# Output of a DFT surrogate for known or invented materials (not simulated directly)

ML-r2SCAN+rVV10 run on HgNaI3 (#1) finished: estimated band gap = 2.28 eV
ML-r2SCAN with HSE06's shift run on amorphous Mo72Fe28 oxynitride with 78% N (remark: a learned potential made the glass; this method failed a lab check) finished: estimated Tauc gap = 2.70 eV
ML-r2SCAN meta-GGA run on Sr3Al on amorphous Al2O3 with 7 O/nm² between them (remark: a learned potential made the glass; this method failed a lab check) finished: effective work function = 3.20 eV
ML-r2SCAN+rVV10 run on double-layer Ni5AgI2 (remark: this method failed a lab check) finished: work of separation = 0.352 J/m²
ML-r2SCAN+rVV10 run on amorphous Y54Ti24Zr22 oxide (remark: a learned potential made the glass) finished: density = 5.01 g/cm³
ML-r2SCAN meta-GGA run on AlV3Nb2 (#194) finished: estimated band gap = 0.00 eV
ML-r2SCAN meta-GGA run on (0001)-oriented Zr3GeB4 surface (#187) finished: work function = 5.00 eV
an ML model of a dielectric-dependent hybrid + SOC run on SrSnO3–BiAl0.25Sc0.75O3 heterointerface (substrate: LaScO3(001)) (remark: this method failed a lab check) finished: electron barrier from the first layer into the second = 0.46 eV